Q: What does ML-r2SCAN+rVV10 with HSE06 band edges give for tetragonal BaSrTi<sub>2</sub>O<sub>6</sub> (110) [perovskite (100)]/cubic Cu<sub>3</sub>VSe<sub>4</sub> (110), lattice match 2?
A: The band offset VBM(BaSrTi<sub>2</sub>O<sub>6</sub>) − VBM(Cu<sub>3</sub>VSe<sub>4</sub>) is -1.96 eV.

Task: estimate the ML-r2SCAN+rVV10 with HSE06 band edges result for cubic CuCl (110)/rhombohedral GeTe (11-20).
Answer: band offset VBM(CuCl) − VBM(GeTe) -0.72 eV

Task: estimate the ML-r2SCAN+rVV10 with HSE06 band edges result for P-3m1 CaI2(0001) on Fm-3m Cs2SnCl6(110), fit 2.
Answer: band offset VBM(CaI<sub>2</sub>) − VBM(Cs<sub>2</sub>SnCl<sub>6</sub>) 1.50 eV

Q: What does ML-r2SCAN+rVV10 with HSE06 band edges give for monoclinic Y<sub>2</sub>GeO<sub>5</sub> (10-1)/tetragonal Sr<sub>4</sub>As<sub>2</sub>O (001)?
A: The band offset VBM(Y<sub>2</sub>GeO<sub>5</sub>) − VBM(Sr<sub>4</sub>As<sub>2</sub>O) is -3.89 eV.

Task: estimate the ML-r2SCAN+rVV10 with HSE06 band edges result for orthorhombic RuP<sub>2</sub> (001)/cubic SrF<sub>2</sub> (111).
Answer: band offset VBM(RuP<sub>2</sub>) − VBM(SrF<sub>2</sub>) 5.03 eV

Task: estimate the ML-r2SCAN+rVV10 with HSE06 band edges result for cubic LiBr (110)/monoclinic Lu<sub>2</sub>SiO<sub>5</sub> (20-1).
Answer: band offset VBM(LiBr) − VBM(Lu<sub>2</sub>SiO<sub>5</sub>) 0.71 eV

Task: estimate the ML-r2SCAN+rVV10 with HSE06 band edges result for trigonal MgBr<sub>2</sub> (0001)/orthorhombic LaYO<sub>3</sub> (110).
Answer: band offset VBM(MgBr<sub>2</sub>) − VBM(LaYO<sub>3</sub>) -2.69 eV

Task: estimate the ML-r2SCAN+rVV10 with HSE06 band edges result for Fm-3m BaF2(111) on I41/amd Mg2NF(101).
Answer: band offset VBM(BaF<sub>2</sub>) − VBM(Mg<sub>2</sub>NF) -5.10 eV

Task: estimate the ML-r2SCAN+rVV10 with HSE06 band edges result for cubic C (100)/tetragonal CuBSe<sub>2</sub> (110).
Answer: band offset VBM(C) − VBM(CuBSe<sub>2</sub>) -0.53 eV

Task: estimate the ML-r2SCAN+rVV10 with HSE06 band edges result for orthorhombic Ba<sub>5</sub>Sb<sub>4</sub> (001)/orthorhombic SiSe<sub>2</sub> (010).
Answer: band offset VBM(Ba<sub>5</sub>Sb<sub>4</sub>) − VBM(SiSe<sub>2</sub>) 2.29 eV

Q: What does ML-r2SCAN+rVV10 with HSE06 band edges give for rhombohedral Ge<sub>4</sub>As<sub>2</sub>Te<sub>7</sub> (0001)/cubic SnSe (111)?
A: The band offset VBM(Ge<sub>4</sub>As<sub>2</sub>Te<sub>7</sub>) − VBM(SnSe) is -0.27 eV.

Q: What does ML-r2SCAN+rVV10 with HSE06 band edges give for R-3m LaCuO2(01-12) on P-31m CaSb2O6(10-12)?
A: The band offset VBM(LaCuO<sub>2</sub>) − VBM(CaSb<sub>2</sub>O<sub>6</sub>) is 2.33 eV.

Task: estimate the ML-r2SCAN+rVV10 with HSE06 band edges result for tetragonal Mg<sub>2</sub>NF (101)/monoclinic Y<sub>2</sub>SiO<sub>5</sub> (20-1).
Answer: band offset VBM(Mg<sub>2</sub>NF) − VBM(Y<sub>2</sub>SiO<sub>5</sub>) 2.56 eV

Task: estimate the ML-r2SCAN+rVV10 with HSE06 band edges result for Ama2 Sr2GeSe4(010) on Fd-3m Si(110).
Answer: band offset VBM(Sr<sub>2</sub>GeSe<sub>4</sub>) − VBM(Si) -1.39 eV

Task: estimate the ML-r2SCAN+rVV10 with HSE06 band edges result for tetragonal BaTiO<sub>3</sub> (100)/orthorhombic Sr<sub>2</sub>Ge (100).
Answer: band offset VBM(BaTiO<sub>3</sub>) − VBM(Sr<sub>2</sub>Ge) -3.21 eV

Task: estimate the ML-r2SCAN+rVV10 with HSE06 band edges result for orthorhombic CrSBr (001)/orthorhombic CaB<sub>2</sub>O<sub>4</sub> (101).
Answer: band offset VBM(CrSBr) − VBM(CaB<sub>2</sub>O<sub>4</sub>) 0.98 eV

Task: estimate the ML-r2SCAN+rVV10 with HSE06 band edges result for tetragonal MgGeAs<sub>2</sub> (001)/trigonal SrMg<sub>2</sub>As<sub>2</sub> (10-11).
Answer: band offset VBM(MgGeAs<sub>2</sub>) − VBM(SrMg<sub>2</sub>As<sub>2</sub>) 0.13 eV

Q: What does ML-r2SCAN+rVV10 with HSE06 band edges give for tetragonal ZnF<sub>2</sub> (101)/orthorhombic MoO<sub>3</sub> (100)?
A: The band offset VBM(ZnF<sub>2</sub>) − VBM(MoO<sub>3</sub>) is 0.37 eV.

Task: estimate the ML-r2SCAN+rVV10 with HSE06 band edges result for tetragonal Ba<sub>2</sub>OTe (001)/rhombohedral Al<sub>2</sub>O<sub>3</sub> (01-12).
Answer: band offset VBM(Ba<sub>2</sub>OTe) − VBM(Al<sub>2</sub>O<sub>3</sub>) 2.89 eV

Task: estimate the ML-r2SCAN+rVV10 with HSE06 band edges result for P4/nmm BiOCl(001) on F-43m GaAs(100), fit 3.
Answer: band offset VBM(BiOCl) − VBM(GaAs) -3.57 eV

Task: estimate the ML-r2SCAN+rVV10 with HSE06 band edges result for Amm2 BaTiO3(100) on Fm-3m Xe(100).
Answer: band offset VBM(BaTiO<sub>3</sub>) − VBM(Xe) 1.01 eV

Task: estimate the ML-r2SCAN+rVV10 with HSE06 band edges result for P63/mmc Zr2N2S(10-10) on Ibam SiS2(010).
Answer: band offset VBM(Zr<sub>2</sub>N<sub>2</sub>S) − VBM(SiS<sub>2</sub>) 1.55 eV

Q: What does ML-r2SCAN+rVV10 with HSE06 band edges give for R-3m YOF(0001) on Pnnm FeP2(101)?
A: The band offset VBM(YOF) − VBM(FeP<sub>2</sub>) is -2.34 eV.

Q: What does ML-r2SCAN+rVV10 with HSE06 band edges give for Pa-3 ZnSe2(110) on P63/m Si3N4(10-10)?
A: The band offset VBM(ZnSe<sub>2</sub>) − VBM(Si<sub>3</sub>N<sub>4</sub>) is 1.39 eV.